Estimates, from a fitted model

Columns: ML-estimated thermal conductivity λ [W/(m K)]; ML-estimated formation enthalpy [eV/atom]
NbNiGe = 10 -0.52
Sr5Ge3S12 = 1.4 -1.54
Cu0.75Au0.2Ag0.03In0.97Te2 = 1.6 -0.31
Sb0.75As2.25S2 = 1.0 -0.17
orthorhombic Ag3AsSe4 (space group No. 31) = 0.36 -0.11
Rb3EuBr6 = 0.9 -2.04
SrMoH4O6 = 1.6 -1.79
Sm2GeN2O2 = 4.3 -2.21
K2Sr3Mn2Cd6Sb8 = 0.9 -0.52
SnBi2S4 = 0.8 -0.40
tetragonal BOBr0.54I0.46 (space group No. 129) = 3.3 -1.54
Sr2LaMoO6 = 1.7 -2.99
Cd0.65Mg0.35S = 4.7 -1.08
Tl8CrHg2Cl15 = 0.31 -1.08
Sr3In2Te2O4 = 1.9 -2.17
NbMo2 = 62 -0.04